ML-r2SCAN meta-GGA predicts that Ti$_{4}$SbC$_{2}$Te (P-6m2, No. 187) has an unscreened plasma frequency of 3.82 eV. ML-r2SCAN meta-GGA gives KTa$_{8}$C$_{4}$Se$_{8}$ (I-4m2, No. 119) an unscreened plasma frequency of 3.03 eV. ML-r2SCAN meta-GGA gives intermetallic Be$_{3}$Pt$_{2}$Zn$_{2}$ (Immm, No. 71) an unscreened plasma frequency of 6.31 eV. ML-r2SCAN meta-GGA predicts that Nb$_{4}$NSn$_{2}$ (Pbam, No. 55) has an unscreened plasma frequency of 3.15 eV.